Y5TiCuS6 (Cmmm) / ML-r2SCAN meta-GGA / states at the Fermi level: 0.356 per eV per atom
Li2Mg12Ag5 (R-3m) / ML-r2SCAN meta-GGA / states at the Fermi level: 0.293 per eV per atom
Ti2PS2 (R-3m) / ML-r2SCAN+rVV10 / states at the Fermi level: 0.481 per eV per atom
Ca2AuZn3 (Aea2) / ML-r2SCAN meta-GGA / states at the Fermi level: 0.525 per eV per atom
Zr5As (P4/mmm) / ML-r2SCAN meta-GGA / states at the Fermi level: 0.92 per eV per atom
TaVZn2Co2Pd2 (Pmc21) / ML-r2SCAN meta-GGA / states at the Fermi level: 0.404 per eV per atom
MoCrNi2 (Pmm2) / ML-r2SCAN meta-GGA / states at the Fermi level: 0.78 per eV per atom
Y5Pt2Zr (I4/mcm) / ML-r2SCAN meta-GGA / states at the Fermi level: 1.10 per eV per atom